Surrogate-model predictions

Formula & Functional & Remark & Interface separation energy [J m-2] \\
\hline
YB4(001) (P4/mbm)/Y2Ge2O7(001) (P4_32_12) interface & surrogate r2SCAN+rVV10 & this method failed a lab check: work of separation & 2.53 \\